rhombohedral ZnTiO3 (0001)/orthorhombic AlInN2 (010) [wurtzite (10-10)] stack | ML-r²SCAN+rVV10 | shortest distance across 2.0 Å
MnSr3C3 (Cmcm) | ML-r2SCAN | elastic constant (C11) 116 GPa
Li4La3Sc9Al15Au5 (P-62m) | ML-r2SCAN | interband ε2 (2 eV) 23
GaMn4La2As3 (P-4m2) | ML-HSE06 | predicted band gap with spin-orbit coupling 0.1 eV